{"compound": "Sr(111)/LiF(110) (rock salt type)", "method": "ML-r2SCAN+rVV10", "remark": "this method failed a lab check", "Wad (capped at 2γ_metal) [J m-2]": 0.446}
{"compound": "BiN2Br4", "space_group": "#2", "method": "ML-GW (G0W0 from r2SCAN)", "predicted min. direct gap [eV]": 4.01}
{"compound": "Ba2Ca4Lu4Zr2Ag9", "space_group": "#12", "method": "ML-DFT-r2SCAN", "rms electron group velocity at EF [×10⁵ m/s]": 2.42}
{"compound": "Sr2PdZn", "space_group": "#38", "method": "ML-DFT-r2SCAN", "hyperbolic spectral bandwidth Δ(ħω) [eV]": 0.000}